Output of a DFT surrogate for known or invented materials:

| crystal | space group | method | vibrational Helmholtz energy A<sub>vib</sub> at 100 K [meV/atom] |
|---|---|---|---|
| Ag2ZrSe3 | C2/m | ML-r²SCAN | 13.9 |
| CuWO<sub>3</sub> | #148 | ML-r²SCAN | 59.6 |